Rough figures, taken from calculations and perturbed at random

[approximate HSE06] ferroelectric orthorhombic HfO2, Sc substituting for Hf next to an extra, interstitial H atom: energy gain upon Sc_Hf(0) + H_i(+1) → Sc_Hf–H_i(+1) = 0.56 eV
[approximate HSE06] 4H-SiC, empty Si lattice site immediately neighbouring the Ge-on-Si substitution (remark: Ge_Si–v_Si can rearrange into a lower defect): (-1/-2) level measured from the valence band maximum = 1.85 eV